ML estimates for real and hypothetical materials (not first-principles results)

We ran ML-r2SCAN+rVV10 on Cr2AlC(10-10) [P6_3/mmc] covered by Co2MnSi(110) [Fm-3m] (remark: this method failed a lab check) and found that its work of separation is 2.77 J/m². When ZrO2(100) [P4_2/nmc] covered by AgCu2PS4(010) [Pmn2_1], fit 2 is calculated with ML-r2SCAN+rVV10 (remark: this method failed a lab check), the work of separation is 0.70 J/m². We ran ML-r2SCAN+rVV10 on Ca3BN3(110) [P4/mmm] covered by CaTiO3(010) [Pnma] (remark: this method failed a lab check) and found that its work of separation is 2.50 J/m². When TiAl3(112) [I4/mmm] covered by Si(110) [Fd-3m] is calculated with ML-r2SCAN+rVV10 (remark: this method failed a lab check), the work of separation is 2.74 J/m². We ran ML-r2SCAN+rVV10 on Fe(110) [Im-3m] covered by IrO2(110) [P4_2/mnm] (remark: this method failed a lab check) and found that its work of separation is 3.86 J/m². We ran ML-r2SCAN+rVV10 on Cmc21 Mg2PN3(100) on Fm-3m MgO(100) (remark: this method failed a lab check) and found that its work of separation is 1.47 J/m². When YNiBi(100) [F-43m] covered by Pb2ZrTiO6(110) [I4mm] [perovskite (100)] is calculated with ML-r2SCAN+rVV10 (remark: this method failed a lab check), the work of separation is 1.66 J/m². When ZnS(10-10) [P6_3mc] [4H polytype] covered by Li2O(111) [Fm-3m], fit 3 is calculated with ML-r2SCAN+rVV10 (remark: this method failed a lab check), the work of separation is 0.60 J/m².